ML-r2SCAN+rVV10 predicts that amorphous Zr78Hf22 oxynitride with 43% N (remark: a learned potential made the glass) has a modulus of elasticity of 153 GPa. ML-r2SCAN+rVV10 predicts that amorphous C34B23H20N23 at 2.471 g/cm³ (remark: a learned potential made the glass) has a modulus of elasticity of 295 GPa. ML-r2SCAN+rVV10 gives a-(TiO2)0.422(SiO2)0.244(PbO)0.222(Nb2O5)0.111 (remark: a learned potential made the glass) a modulus of elasticity of 67 GPa. ML-r²SCAN predicts that amorphous Co66Sc13Si21 alloy (remark: a learned potential made the glass; the modulus is about 15% above a fully relaxed glass's) has a modulus of elasticity of 149 GPa. ML-r2SCAN+rVV10 predicts that a-Si54H46 (at.%, 2.048 g/cm3) (remark: a learned potential made the glass) has a modulus of elasticity of 71 GPa. ML-r2SCAN+rVV10 predicts that a-La2O3-TiO2-HfO2 (28.6 mol% HfO2 and 24.2 mol% La2O3, balance TiO2) (remark: a learned potential made the glass) has a modulus of elasticity of 103 GPa. ML-r2SCAN+rVV10 predicts that a-Ge22Se4S74 (remark: a learned potential made the glass) has a modulus of elasticity of 11.4 GPa. ML-r2SCAN+rVV10 gives a-(Ga2O3)0.513(Y2O3)0.168(SiO2)0.319 (remark: a learned potential made the glass) a modulus of elasticity of 99 GPa.